Calculated results with some random noise added

crystal; symmetry; case; functional; migration barrier in the (0 0 1) plane [eV]
GaN; P63mc; Cu migration by the interstitial mechanism, wurtzite, charge +1; approximate r²SCAN; 0.81